Estimated by a model fitted to DFT

α-quartz SiO2, nearest-neighbor pair of a K interstitial and P at a Si site; ML-predicted HSE06; binding energy (positive if they attract) (P_Si(+1) + K_i(+1) → P_Si–K_i(+2)) -1.16 eV